Surrogate-model predictions

monoclinic ZrO<sub>2</sub> (P2<sub>1</sub>/c, #14), W-Cl pair (W<sub>Zr</sub>–Cl<sub>i</sub>)
functional: surrogate DFT-HSE06
binding energy of the complex (isolated defects minus complex) for (W<sub>Zr</sub>–Cl<sub>i</sub>)<sup>2-</sup> formed from W<sub>Zr</sub><sup>-</sup> + Cl<sub>i</sub><sup>-</sup>: 0.36 eV

alpha-quartz SiO<sub>2</sub>, Be-Cu pair (Be<sub>i</sub>–Cu<sub>i</sub>)
functional: ML-predicted DFT-HSE06
binding energy of the complex (isolated defects minus complex) for (Be<sub>i</sub>–Cu<sub>i</sub>)<sup>4+</sup> formed from Be<sub>i</sub><sup>2+</sup> + Cu<sub>i</sub><sup>2+</sup>: -2.46 eV

InGaZnO4 (P2/m), La on Zn's site next to interstitial O, an ordered alloy
functional: surrogate DFT-HSE06
binding energy of the complex (isolated defects minus complex) for (La<sub>Zn</sub>–O<sub>i</sub>)<sup>-</sup> formed from La<sub>Zn</sub><sup>+</sup> + O<sub>i</sub><sup>2-</sup>: 1.64 eV

cubic In<sub>2</sub>O<sub>3</sub>, Mo-H pair (Mo<sub>In</sub>–H<sub>i</sub>)
functional: ML-predicted DFT-HSE06
binding energy of the complex (isolated defects minus complex) for (Mo<sub>In</sub>–H<sub>i</sub>)<sup>3+</sup> formed from Mo<sub>In</sub><sup>2+</sup> + H<sub>i</sub><sup>+</sup>: -0.63 eV

4H-SiC, Ge-Be pair (Ge<sub>Si</sub>–Be<sub>i</sub>)
functional: ML-estimated DFT-HSE06
binding energy of the complex (isolated defects minus complex) for neutral defects: 0.03 eV

monoclinic HfO<sub>2</sub>, Ag-In pair (Ag<sub>Hf</sub>–In<sub>Hf</sub>)
functional: ML-predicted DFT-HSE06
binding energy of the complex (isolated defects minus complex) for Fermi level at the conduction band minimum: -0.47 eV

Si2N2O (Cmc21), Mg on Si's site next to Mn on Si's site
functional: ML-DFT-HSE06
binding energy of the complex (isolated defects minus complex) for neutral defects: 1.47 eV

ZB GaAs, Sr-vacancy pair (Sr<sub>Ga</sub>–Vac<sub>As</sub>)
functional: ML-estimated DFT-HSE06
binding energy of the complex (isolated defects minus complex) for neutral defects: 2.39 eV

c-Si, Fe-Na pair (Fe<sub>i</sub>–Na<sub>i</sub>)
functional: ML-DFT-HSE06
binding energy of the complex (isolated defects minus complex) for Fermi level at the conduction band minimum: 0.15 eV

zircon-type HfSiO<sub>4</sub>, Fe-La pair (Fe<sub>Hf</sub>–La<sub>Hf</sub>)
functional: ML-DFT-HSE06
binding energy of the complex (isolated defects minus complex) for (Fe<sub>Hf</sub>–La<sub>Hf</sub>)<sup>-</sup> formed from Fe<sub>Hf</sub><sup>0</sup> + La<sub>Hf</sub><sup>-</sup>: 0.27 eV

alpha-quartz GeO<sub>2</sub> (P3<sub>1</sub>21, #152), Be-La pair (Be<sub>Ge</sub>–La<sub>Ge</sub>)
functional: surrogate DFT-HSE06
binding energy of the complex (isolated defects minus complex) for (Be<sub>Ge</sub>–La<sub>Ge</sub>)<sup>3-</sup> formed from Be<sub>Ge</sub><sup>2-</sup> + La<sub>Ge</sub><sup>-</sup>: -0.94 eV

cuprite Cu<sub>2</sub>O, Li-P pair (Li<sub>Cu</sub>–P<sub>O</sub>)
functional: ML-predicted DFT-HSE06
binding energy of the complex (isolated defects minus complex) for (Li<sub>Cu</sub>–P<sub>O</sub>)<sup>+</sup> formed from Li<sub>Cu</sub><sup>0</sup> + P<sub>O</sub><sup>+</sup>: 0.17 eV

wurtzite AlN (P6<sub>3</sub>mc, #186), C-Cl pair (C<sub>N</sub>–Cl<sub>N</sub>)
functional: estimated DFT-HSE06
binding energy of the complex (isolated defects minus complex) for Fermi level in the middle of the gap: 1.23 eV

monoclinic Ga<sub>2</sub>O<sub>3</sub>, F-Ga pair (F<sub>i</sub>–Ga<sub>i</sub>)
functional: ML-estimated DFT-HSE06
binding energy of the complex (isolated defects minus complex) for (F<sub>i</sub>–Ga<sub>i</sub>)<sup>0</sup> formed from F<sub>i</sub><sup>-</sup> + Ga<sub>i</sub><sup>+</sup>: 0.88 eV

alpha-SnO (P4/nmm), Sc on Sn's site next to interstitial C
functional: ML-estimated DFT-HSE06
binding energy of the complex (isolated defects minus complex) for neutral defects: 1.45 eV

alpha-GaN, C-Ga pair (C<sub>Ga</sub>–Ga<sub>i</sub>)
functional: estimated DFT-HSE06
binding energy of the complex (isolated defects minus complex) for neutral defects: 4.29 eV